Surrogate-model predictions

{"compound": "tetragonal titanium diantimonide (110)/cubic gold(100) stack", "method": "surrogate r2SCAN+rVV10", "interface separation energy [J/m^2]": 2.25}